Estimates from a network trained on simulations for possibly hypothetical materials:

compound  space group  case  theory  remark  result
InSrC5  Pm  -  ML-r²SCAN+rVV10  -  plasma energy ħω_p 4.30 eV
RhVO4  Pnma  (010) surface  ML-r²SCAN  -  ionisation energy 6.96 eV
TiSc2O5  Pnma  native Ti interstitial  ML-HSE  further charges may be stable  (0/+) level relative to the valence band maximum 4.45 eV
MgCu3Ga2  P-3m1  -  ML-r²SCAN  -  bulk modulus K 106 GPa